Surrogate-model predictions

When a complex of substitutional arsenic on the nitrogen sublattice and boron replacing an aluminum atom in 2H-AlN is calculated with surrogate HSE06 (remark: shallow levels aren't counted), the +4/+3 charge-state transition energy above the VBM is 0.28 eV.
We ran ML-estimated HSE06 on the V_O-C_i complex in α-Al2O3 (remark: shallow levels aren't counted) and found that its +6/+4 thermodynamic level (from VBM) is 0.79 eV.
When a single Mo atom replacing Hf as a nearest neighbour of one Cr atom in an interstitial position in monoclinic HfO2 is calculated with ML-HSE06 (remark: shallow levels aren't counted), the -1/-2 level, VBM-referenced is 5 eV.
When the Ge_Zr-F_i pair in Hf0.5Zr0.5O2 in hafnia's polar orthorhombic form, with Hf and Zr in alternate (001) planes is calculated with ML-estimated HSE06 (remark: shallow levels aren't counted), the 0/-1 level relative to the VBM is 1.3 eV.
When Ag on Si's site next to interstitial Si in diamond cubic Si (space group Fd-3m) is calculated with ML-HSE06 (remark: shallow levels aren't counted), the (0/-1) level measured from the valence band maximum is 1.04 eV.
We ran ML-estimated HSE06 on a nearest-neighbor pair of an In_Ca substitution and aluminum replacing a calcium atom in fluorite CaF2 (remark: shallow levels aren't counted) and found that its thermodynamic -1/-2 level above the valence band is 9.06 eV.
When substitutional Ni on the C sublattice beside substitutional Ga on the Si sublattice in 4H-SiC (space group P63mc) is calculated with ML-estimated HSE06 (remark: shallow levels aren't counted), the transition level above valence band (0/-1) is 2.01 eV.
We ran ML-estimated HSE06 on a missing boron atom beside lanthanum substituting for boron in bulk hexagonal BN (remark: shallow levels aren't counted) and found that its thermodynamic -2/-3 level above the valence band is 5.19 eV.
When a complex of a Sr atom occupying a Sn site and interstitial C in cassiterite (SnO2) is calculated with ML-predicted HSE06 (remark: shallow levels aren't counted), the ε(+3/+2) above the valence band maximum is 0.12 eV.
We ran ML-estimated HSE06 on Zn on Zr's site next to interstitial O in monoclinic ZrO2 (remark: shallow levels aren't counted) and found that its E(+1/0) − E_VBM is 0.87 eV.
We ran ML-predicted HSE06 on an interstitial Mn atom and the F-on-N substitution side by side in wurtzite GaN (remark: shallow levels aren't counted) and found that its ε(+4/+3) referenced to the valence band edge is 0.75 eV.
We ran ML-estimated HSE06 on substitutional aluminum on the germanium sublattice next to a Ga_Si substitution in zinc-blende SiGe (an ordered alloy) (remark: shallow levels aren't counted) and found that its -1/-2 ionization level above the VBM is 0.4 eV.
We ran surrogate HSE06 on C on O's site next to N on O's site in β-Ga2O3 (remark: shallow levels aren't counted) and found that its position of the +4/+3 level above the VBM is 0.95 eV.
We ran ML-predicted HSE06 on F at an O site next to a N interstitial in α-quartz SiO2 (space group P3221) (remark: shallow levels aren't counted) and found that its transition level above valence band (+2/+1) is 0.58 eV.